However they are worded, all statements below give machine-learned estimates of the named method's results, not calculations or measurements. Some random noise has been added.

The surrogate r2SCAN+rVV10 result for the relaxed work of separation (cost per unit area of detaching the film, with the impurity on the more favourable face) of a film of Pt(111) on Al2SiO5(001) (andalusite type) with B at an areal density of 12.3 nm^-2 at the interface (remark: this method failed a lab check: a work of adhesion's change between two substrates) is about 1.43 J/m².
The predicted separation energy per unit area (after relaxation, impurity kept on the side that minimizes the energy) for CuPd(110) on WO3(010) (monoclinic tungsten trioxide type) with S at 3/4 monolayer coverage between them (remark: not checked against measurements), using surrogate r2SCAN meta-GGA, is 0.1 J/m².
For a layer of Cu(111) on a substrate of LiF(110) (rock salt type) with 2.7 atoms of B per square nanometre sandwiched between them (remark: not checked against measurements), the surrogate r2SCAN meta-GGA interfacial work of separation (both surfaces relaxed, impurity retained by the one that binds it more strongly) is 0.7 J/m².
For RuO2(110) (rutile type) covered first with 7.7 atoms of Zr per square nanometre and then with Pd(111) (remark: not checked against measurements), the relaxed interfacial work of separation at the surrogate r2SCAN meta-GGA level of theory is 2.4 J/m².
The short answer is that the surrogate r2SCAN meta-GGA relaxed work of adhesion for the Zn(0001)/MoSi2(110) (molybdenum disilicide type) boundary decorated with Cr at 5.7 atoms per nm² (remark: not checked against measurements) is 2.9 J/m².
Evaluating the impurity-modified work of separation for the Cr(110)-on-Ta-terminated TaN(0001) (tungsten carbide structure) interface carrying 10.1 atoms of O per square nanometre (remark: this method has passed no lab check, and failed one on pairs that react) with surrogate r2SCAN+rVV10 gives 1.5 J/m².
Entry for the Au(111)/NbN(001) (rock salt type) interface with an amount of O equivalent to 0.62 ML (remark: this method has passed no lab check, and failed one on pairs that react): surrogate r2SCAN+rVV10 interfacial work of separation = 0.8 J/m².
Surrogate r2SCAN meta-GGA predicts the relaxed separation work (lower of the values for leaving the impurity on the film or on the substrate) for C-terminated W2C(110) (ζ-Fe2N type) coated with In(101), with F at 8.8 atoms per nm² at the boundary (remark: not checked against measurements) to be 0.8 J/m².
In the case of Rh(111) on LaAlO3(10-14) (rhombohedral perovskite type) with B at a coverage of 1/3 ML trapped beneath the film (remark: this method failed a lab check: a work of adhesion's change between two substrates), the relaxed separation work from surrogate r2SCAN+rVV10 is 1.9 J/m².
Note that the surrogate r2SCAN+rVV10 interfacial work of separation for the Ag(111)/Ni2Si(210) (Co2Si type) interface after the addition of 1.33 ML of N (remark: this method has passed no lab check, and failed one on pairs that react) is 1.3 J/m².
Within surrogate r2SCAN meta-GGA, the relaxed work of separation (cost per unit area of detaching the film, with the impurity on the more favourable face) for the interface between Pt(111) and Li2SiO3(100) (lithium metasilicate type) containing Cl at 9.1 atoms per nm² (remark: not checked against measurements) comes to 0.2 J/m².
The value we adopt for the surrogate r2SCAN meta-GGA work of separation after relaxation of Ag(111) on Si2N2O(010) (sinoite type) with F at 8.1 atoms per nm² between them (remark: not checked against measurements) is about 1.3 J/m².
Within the surrogate r2SCAN+rVV10 approximation, the work of separation after relaxation for KCl(001) (rock salt type) covered first with B at 0.80 monolayer coverage and then with Ir(111) (remark: this method failed a lab check: a work of adhesion's change between two substrates) takes the value about 0.42 J/m².
